A fitted model's guesses for known or invented materials.

When the (100) surface of Sc2CdBi2O9 in P21 (from the bulk band edges) is calculated with ML-r²SCAN, the valence band maximum below the vacuum level is 6.89 eV.
We ran ML-r2SCAN+rVV10 on the (111) surface of thallium hexachloroosmate (Tl2OsCl6) in Fm-3m (from the bulk band edges) and found that its valence band maximum below the vacuum level is 5.88 eV.
When the Ba4GdCo3O12(001) surface in Pnma (from the bulk band edges) is calculated with ML-HSE, the valence band maximum below the vacuum level is 5.10 eV.
We ran ML-r²SCAN on the Li2U2O7(131) surface in C2/m (from the bulk band edges) and found that its valence band maximum below the vacuum level is 6.80 eV.